These calculated values have been blurred a little, so none is exact

Crystal & Space group & Case & Functional & Remark & Result \\
\hline
monoclinic hafnium dioxide & P2$_1$/c & F$_{O}$–Ba$_{Hf}$ pair & approximate HSE & the host may rearrange around Ba_Hf–F_O(+1); the host may rearrange around Ba_Hf(0) & binding energy (positive if they attract) (Ba_Hf(0) + F_O(+1) → Ba_Hf–F_O(+1)) 0.5 eV \\
θ-aluminium oxide & - & H$_{i}$–Va$_{O}$ pair & approximate HSE & the atom fills the vacancy & binding energy (positive if they attract) (Fermi level at mid-gap) 1.9 eV \\